Compound & Symmetry & System & Theory & Result \\
\hline
L12 Al$_3$Gd & - & (100) facet & an ML model of the study of adsorption in HSE06 (starting from r²SCAN's structures) & OH adsorption energy (HSE06) -1.5 eV \\
CuIn$_2$Tm & I4/mmm, tetragonal & (213) facet & ML-DFT (r2SCAN) & adsorption energy E$_{ads}$ of F at the r2SCAN level -2.5 eV \\